BL LiCN2H3 by ML-r2SCAN+rVV10 (remark: this method failed a lab check) -> work of separation 0.283 J/m2
BL La2Br5 by ML-r2SCAN+rVV10 (remark: this method failed a lab check) -> work of separation 0.232 J/m2
BL YCI by ML-r2SCAN+rVV10 (remark: this method failed a lab check) -> work of separation 0.238 J/m2
BL NbS2I2 by ML-r2SCAN+rVV10 (remark: this method failed a lab check) -> work of separation 0.225 J/m2
BL AgRe2O4F7 by ML-r2SCAN+rVV10 (remark: this method failed a lab check) -> work of separation 0.306 J/m2
BL Zn(OH)2 by ML-r2SCAN+rVV10 (remark: this method failed a lab check) -> work of separation 0.530 J/m2
BL SnTeS by ML-r2SCAN+rVV10 (remark: this method failed a lab check) -> work of separation 0.267 J/m2
bilayer Hf2AsTe2 by ML-r2SCAN+rVV10 (remark: this method failed a lab check) -> work of separation 0.352 J/m2
BL V2CSe2 by ML-r2SCAN+rVV10 (remark: this method failed a lab check) -> work of separation 0.389 J/m2
bilayer CrTeCl by ML-r2SCAN+rVV10 (remark: this method failed a lab check) -> work of separation 0.253 J/m2
BL LaAgP2Se6 by ML-r2SCAN+rVV10 (remark: this method failed a lab check) -> work of separation 0.261 J/m2
BL Sb3Te4 by ML-r2SCAN+rVV10 (remark: this method failed a lab check) -> work of separation 0.353 J/m2
bilayer PtCaSe by ML-r2SCAN+rVV10 (remark: this method failed a lab check) -> work of separation 0.395 J/m2
BL VRuI4 by ML-r2SCAN+rVV10 (remark: this method failed a lab check) -> work of separation 0.243 J/m2
BL Au2Se by ML-r2SCAN+rVV10 (remark: this method failed a lab check) -> work of separation 0.372 J/m2
BL NaOH by ML-r2SCAN+rVV10 (remark: this method failed a lab check) -> work of separation 0.379 J/m2
bilayer Ta2Pd3Se5 by ML-r2SCAN+rVV10 (remark: this method failed a lab check) -> work of separation 0.363 J/m2
BL GaPtTe by ML-r2SCAN+rVV10 (remark: this method failed a lab check) -> work of separation 0.425 J/m2
bilayer GeIn2Te4 by ML-r2SCAN+rVV10 (remark: this method failed a lab check) -> work of separation 0.286 J/m2
BL SrB2N2H10 by ML-r2SCAN+rVV10 (remark: this method failed a lab check) -> work of separation 0.285 J/m2
BL ZrBr by ML-r2SCAN+rVV10 (remark: this method failed a lab check) -> work of separation 0.277 J/m2
BL SnBi2Te4 by ML-r2SCAN+rVV10 (remark: this method failed a lab check) -> work of separation 0.310 J/m2
bilayer SrCl(OH) by ML-r2SCAN+rVV10 (remark: this method failed a lab check) -> work of separation 0.420 J/m2
bilayer RhBr3 by ML-r2SCAN+rVV10 (remark: this method failed a lab check) -> work of separation 0.227 J/m2
BL NbSeS by ML-r2SCAN+rVV10 (remark: this method failed a lab check) -> work of separation 0.370 J/m2
bilayer MoO3 by ML-r2SCAN+rVV10 (remark: this method failed a lab check) -> work of separation 0.381 J/m2
bilayer IrNiTe4 by ML-r2SCAN+rVV10 (remark: this method failed a lab check) -> work of separation 0.747 J/m2
BL HfNbS4 by ML-r2SCAN+rVV10 (remark: this method failed a lab check) -> work of separation 0.325 J/m2
BL ThSe3 by ML-r2SCAN+rVV10 (remark: this method failed a lab check) -> work of separation 0.277 J/m2
BL MnPS3 by ML-r2SCAN+rVV10 (remark: this method failed a lab check) -> work of separation 0.247 J/m2
BL PbBi2S4 by ML-r2SCAN+rVV10 (remark: this method failed a lab check) -> work of separation 0.280 J/m2
BL ZrTe3 by ML-r2SCAN+rVV10 (remark: this method failed a lab check) -> work of separation 0.376 J/m2